Machine-learning estimates, not calculations

Ni2In3 (10-10) [P-3m1] with an Ir2Si (010) [Pnma] overlayer
functional: ML-estimated r²SCAN+rVV10
work of separation: 3 J m⁻²

ZrSi2 (001) [Cmcm] with a ThSe (100) [Fm-3m] overlayer
functional: ML-estimated r²SCAN+rVV10
work of separation: 1.6 J m⁻²

ZnGa2S4 (100) [I-4] with a Fe (100) [Im-3m] overlayer
functional: ML-estimated r²SCAN+rVV10
remark: this method failed a lab check: work of separation
work of separation: 1.4 J m⁻²

I4/m Nb5Se4(110) on Pmmn Cu3Sn(001)
functional: ML-estimated r²SCAN+rVV10
work of separation: 1.1 J m⁻²

C2/c Cu6Sn5(110) on Fm-3m TiC(100)
functional: ML-estimated r²SCAN+rVV10
work of separation: 2 J m⁻²

LaLuO3 (100) [Pnma] with a LaCuOS (102) [P4/nmm] overlayer
functional: ML-estimated r²SCAN+rVV10
work of separation: 1.2 J m⁻²

HfO2 (11-1) [P2_1/c] with an Ag2F (10-10) [P-3m1] overlayer
functional: ML-estimated r²SCAN+rVV10
remark: this method failed a lab check: work of separation
work of separation: 1.3 J m⁻²

Sr3P4 (110) [Fdd2] with a TaN (10-10) [P-6m2] overlayer
functional: ML-estimated r²SCAN+rVV10
remark: this method failed a lab check: work of separation
work of separation: 1 J m⁻²

InSe (0001) [P6_3/mmc] with an Y2Si2O7 (110) [C2/m] overlayer
functional: ML-estimated r²SCAN+rVV10
work of separation: 0.4 J m⁻²

Na(110) on Al2O3(100) (β-gallia structure)
functional: ML-estimated r²SCAN+rVV10
remark: this method failed a lab check: a work of adhesion's change between two substrates
work of separation: 0.4 J m⁻²

P63/mmc V2AlC(0001) on Pnma Cd2GeAs4(001)
functional: ML-estimated r²SCAN+rVV10
remark: this method failed a lab check: work of separation
work of separation: 2.7 J m⁻²

Pnma LaAsTe(001) on I4/mmm Ba2HfS4(110)
functional: ML-estimated r²SCAN+rVV10
work of separation: 0.8 J m⁻²

P63/mcm Zr5Al3C(10-11) on Cmcm FeAl6(001)
functional: ML-estimated r²SCAN+rVV10
work of separation: 3.4 J m⁻²

ThO2 (111) [Fm-3m] with a Pd3Te2 (110) [Cmcm] overlayer
functional: ML-estimated r²SCAN+rVV10
remark: this method failed a lab check: work of separation
work of separation: 0.7 J m⁻²

Ag2O3 (010) [Fdd2] with a Mo3Ge (100) [Pm-3n] overlayer
functional: ML-estimated r²SCAN+rVV10
remark: this method failed a lab check: work of separation
work of separation: 7.6 J m⁻²

TmIn3 (110) [Pm-3m] with a Pt2Ge (11-21) [P-62m] overlayer
functional: ML-estimated r²SCAN+rVV10
work of separation: 2.7 J m⁻²

InSb (100) [F-43m] with a V3Ge (100) [Pm-3n] overlayer
functional: ML-estimated r²SCAN+rVV10
remark: this method failed a lab check: work of separation
work of separation: 2.6 J m⁻²

B13C2 (01-12) [R-3m] with a SrPd2 (110) [Fd-3m] overlayer
functional: ML-estimated r²SCAN+rVV10
work of separation: 3 J m⁻²

CeO2 (110) [Fm-3m] with a CdP2 (110) [Pna2_1] overlayer
functional: ML-estimated r²SCAN+rVV10
work of separation: 0.9 J m⁻²

ZnSe (100) [F-43m] with a Ba2ZnO3 (001) [C2/c] overlayer
functional: ML-estimated r²SCAN+rVV10
work of separation: 1 J m⁻²

GdScO3 (001) [Pnma] with a NiFe2O4 (100) [Imma] [spinel (110)] overlayer
functional: ML-estimated r²SCAN+rVV10
work of separation: 3.1 J m⁻²

P-3m1 AgScSe2(10-10) on Pnma YCuS2(001)
functional: ML-estimated r²SCAN+rVV10
work of separation: 0.9 J m⁻²

YH2 (110) [Fm-3m] with a ScB12 (110) [Fm-3m] overlayer
functional: ML-estimated r²SCAN+rVV10
work of separation: 3.4 J m⁻²

MoSi2 (001) [I4/mmm] with a Th (111) [Fm-3m] overlayer
functional: ML-estimated r²SCAN+rVV10
work of separation: 3.4 J m⁻²